Crystal & Space group & Case & Method & Remark & Result \\
\hline
Ni0.67Si0.16P0.13B0.04 glass & - & - & ML-r2SCAN & a learned potential made the glass; the modulus is about 15% above a fully relaxed glass's & Young's modulus E 132 GPa \\
amorphous SiO2/HfO2 with a mixed-oxide dipole layer (75% Y, 25% Nb) & - & - & ML-r2SCAN & a learned potential made the glass; this method failed a lab check; the HfO2 is largely crystalline & change in threshold voltage -0.284 V \\
fcc Rh & - & Po as a dilute alloying solute & ML-r2SCAN & - & solution enthalpy referenced to the pure solute element 1.58 eV \\
N10H12S4 & P-1 & - & ML-r2SCAN+rVV10 & without LO-TO splitting & top zone-centre optical mode 3775 1/cm \\
In0.75Ga0.25As/In0.5625Al0.4375As0.75Sb0.25 on Al0.0625Ga0.9375Sb(001) & - & - & ML-HSE06 with spin–orbit coupling & this method failed a lab check & conduction band lineup (second layer measured from the first layer) 0.60 eV \\
ZnCo6Te4 & P-6m2 & - & ML-r2SCAN & - & plasma energy ħω_p 1.88 eV \\
ScRh3Sn2 & P-3m1 & - & ML-r2SCAN & - & plasma energy ħω_p 3.82 eV \\
Ba3MnSn2S9 & C2/m & - & ML-r2SCAN+U and HSE06 & - & static dielectric constant ε0 21.8 \\